At the ML-r²SCAN level, As6 Ge3 Mg4 P2 Sn1 (P1̄) shows a mean lattice thermal conductivity with one isotope of each element at 300 K by the Boltzmann equation in r2SCAN of 9.1 W/(m K). At the ML-r2SCAN+rVV10 with HSE06 band edges level, Al_Be in Be1 Cd3 Se4 (P4̄3m) (remark: further charges may be stable) shows a transition level above valence band (+1/0) of 2.10 eV.